{"formula": "La9Mo3As2S21", "sg": "P2/m, no. 10", "case": "S interstitial", "xc": "ML-r2SCAN+rVV10 with HSE06 band edges", "remark": "further charges may be stable", "transition level above valence band (0/-1) [eV]": 0.79}
{"formula": "La2NI3", "sg": "C2/m", "case": "N vacancy", "xc": "ML-DD-RSH-CAM", "remark": "further charges may be stable", "transition level above valence band (0/-1) [eV]": 3.04}
{"formula": "Zn5I2O12", "sg": "P312", "case": "I on Zn's site", "xc": "ML-HSE06", "remark": "further charges may be stable", "transition level above valence band (0/-1) [eV]": 2.63}
{"formula": "Sr3(PO4)2", "sg": "P21/c", "case": "C on P's site", "xc": "ML-HSE06", "remark": "further charges may be stable", "transition level above valence band (0/-1) [eV]": 1.98}
{"formula": "SrZr4(AsO4)6", "sg": "R-3, no. 148", "case": "Al incorporated on the Zr sublattice", "xc": "ML-DD-RSH-CAM", "remark": "further charges may be stable", "transition level above valence band (0/-1) [eV]": 2.87}
{"formula": "Ag2CdSnSeS3", "sg": "Cm, no. 8", "case": "Li incorporated on the Cd sublattice", "xc": "ML-HSE06", "remark": "further charges may be stable", "transition level above valence band (0/-1) [eV]": 0.05}
{"formula": "TiAs2O7", "sg": "C2/c", "case": "Al on Ti's site", "xc": "ML-r2SCAN with HSE06 band edges", "remark": "further charges may be stable", "transition level above valence band (0/-1) [eV]": 1.24}
{"formula": "ZnSiAsP", "sg": "Cc", "case": "B on Si's site", "xc": "ML-HSE06", "remark": "further charges may be stable", "transition level above valence band (0/-1) [eV]": 0.02}